# Learned estimates of DFT results for possibly hypothetical materials

HfNi2Ga–GaN(0001) interface; ML-r2SCAN with HSE06 band edges (remark: this method failed a lab check); ΦBn: 0.6 eV
Tb–ZnO(0001) interface; ML-r2SCAN with HSE06 band edges (remark: this method failed a lab check; 4f levels left out); ΦBn: 0.1 eV
YRh5–β-Ga2O3(001) interface; ML-r2SCAN with HSE06 band edges (remark: this method failed a lab check); ΦBn: 0.3 eV
ScRe2–Si(100) interface; ML-r2SCAN with HSE06 band edges (remark: this method failed a lab check); ΦBn: 0.3 eV